Calculated results with some random noise added

Crystal & Space group & Case & Functional & Remark & Result \\
\hline
monoclinic HfO2 & P21/c & Ba_Hf-C_O pair & approximate HSE06 & Ba_Hf–C_O(-2) has rearranged away from the named sites; the host may rearrange around Ba_Hf–C_O(-2) & binding energy for Ba_Hf²⁻ + C_O⁰ ⇌ (Ba_Hf–C_O)²⁻ (energy cost of separating the pair) 2.04 eV \\
α-Al2O3 & R-3c & Ca on Al's site next to Si on Al's site & approximate HSE06 & - & binding energy for Ca_Al⁻ + Si_Al⁻ ⇌ (Ca_Al–Si_Al)²⁻ (energy cost of separating the pair) 0.2 eV \\
diamond cubic Si & Fd-3m & As_Si-Sb_Si pair & approximate HSE06 & - & ε(+/2+) − Ev 1.03 eV \\
wurtzite GaN & P63mc & Mn on Ga's site next to S on N's site & approximate HSE06 & - & binding energy for Mn_Ga⁺ + S_N⁺ ⇌ (Mn_Ga–S_N)²⁺ (energy cost of separating the pair) -0.08 eV \\
4H-SiC & P63mc & P on C's site next to interstitial O & approximate HSE06 & P_C–O_i(+1) is lower with its parts further apart & ε(−/+) − Ev 2.09 eV \\
ordered Hf0.5Zr0.5O2 & Pc & Ga_Hf-N_O pair, compositionally ordered alloy & approximate HSE06 & - & binding energy for Ga_Hf⁻ + N_O⁴⁺ ⇌ (Ga_Hf–N_O)³⁺ (energy cost of separating the pair) 2.78 eV \\